Estimates, from a fitted model

Using W0.9Nb0.1O2.971? Its ML-estimated formation energy is -2.24 eV/at.. The ML-estimated formation enthalpy associated with CaS2 (calcium disulfide) is -1.61 eV/atom.